Nb8Ag8S21O3 in P-1 by ML-G0W0 with spin-orbit coupling => estimated electronic band gap 1.50 eV
Nb2MnB2 (niobium manganese boride) in P4/mbm, (1 0 0)-oriented surface by ML-RPBE => RPBE adsorption energy of CH3 -0.04 eV
ScGaO3 (scandium gallium oxide) in Pbcn by ML-B3LYP => electronic part of the relative permittivity (ε_el) 3.75
K3WS4 in Pnma, W vacancy by ML-HSE06 (remark: further charges may be stable) => (+/0) donor level above the valence band 0.46 eV